# Values estimated by a neural network for possibly hypothetical materials (not first-principles results)

ML-r²SCAN gives Mg14ZrSn intermetallic [P-6m2] an interband ε2 (1.25 eV) of 50.0.

ML-r²SCAN gives Zr2Fe2P4Rh [P-4m2] an interband ε2 (1.25 eV) of 31.9.